Estimates, from a fitted model

For each compound: ML-estimated mean atomic volume [Å³]; ML-estimated compression modulus [GPa]; ML-estimated melting temperature [kelvin]; ML-estimated highest zone-centre phonon frequency [cm-1]
orthorhombic ZrH₇CN₄Li₅ (Pnma) = 9.10, 36.5, 870, 2654
LuInNi = 19.25, 96, 1500, 215
Na₃SeFO₄ = 13.70, 37.9, 970, 953
MgCoGeO₄ = 10.42, 166, 1900, 773
Te₃H₁₀WC₂N₂O = 13.92, 14.2, 580, 2918
Er₄S₃N₂ = 20.6, 82, 2100, 482
As0.25Ge0.75S = 23.6, 21.4, 910, 391
Ag₂HfF₂(SeO₃)₂ = 14.08, 47.6, 870, 832